Machine-learning estimates for materials that may not exist (not first-principles results).

When Ba2MnWS6 in Fm-3m is calculated with ML-PBEsol+U, the sub-bandgap reflectance is 0.285.
We ran ML-r²SCAN+U shifted to the HSE06 gap on CeAsSe₃ in P2₁/c and found that its maximum theoretical PV efficiency for a 0.5-micrometer-thick absorber (direct absorption only) is 13.8 %.
We ran ML-r²SCAN + SOC on MgSnP₁₄ in Pnma and found that its linear-in-k valence-band spin-splitting parameter is 0.0000 eV Å.
We ran ML-r²SCAN on Hf₁₈Fe₂BSb₆ in R3 (remark: probably metallic, and in good metals electrons carry most of the heat) and found that its lower limit of lattice thermal conductivity is 0.650 W m-1 K-1.
We ran ML-r²SCAN+rVV10 on YPtSb(100) [F-43m] with a FeSe₂(101) [Pnnm] overlayer and found that its shortest interatomic distance across the interface is 2.54 Å.
When CsMo₂(VO₄)₃ in Pbcn is calculated with ML-r²SCAN+U, the largest local moment is 0.80 μ_B.
We ran ML-r²SCAN+rVV10 on KPrSiSe4 in P21 and found that its B/G is 1.73.
When Co₁₅Cu₄Ni₂MoC in Fmmm is calculated with ML-r²SCAN (remark: probably metallic, and in good metals electrons carry most of the heat), the lower limit of lattice thermal conductivity is 1.37 W m-1 K-1.
When Nb₅B₆(010) [Cmmm] with a ZrIr₃(100) [Pm-3m] overlayer is calculated with ML-r²SCAN+rVV10, the shortest interatomic distance across the interface is 2.44 Å.
We ran ML-r²SCAN on DyPdY in Pnma and found that its DOS(EF) (with SOC) is 0.87 per eV per atom.
We ran ML-r²SCAN shifted to the HSE06 gap on MgMnZrS4 in Imma and found that its direct optical absorption onset E_onset at 1 μm⁻¹ is 1.81 eV.
We ran ML-r²SCAN+rVV10 on Pt₂P₂S in R-3m and found that its predicted band gap with SOC is 0.03 eV.
We ran ML-r²SCAN on Nb₇AlVNi₃ in P4/mmm and found that its magnetization M is 0.001 μB per atom.
We ran ML-r²SCAN+rVV10 on In₂Te₂S in Cc and found that its cohesive energy Ec including the spin-orbit interaction is 2.99 eV atom⁻¹.
We ran ML-r²SCAN+U on a neutral Ni vacancy in NiTa2O6 in P-1 (Ni-rich) and found that its change in total magnetic moment is 0.04 μ_B.
When La₄CeBe₉In₂Ag₆Ge in C2/m is calculated with ML-r²SCAN, the absorptive part of the interband relative permittivity at 5 eV is 6.73.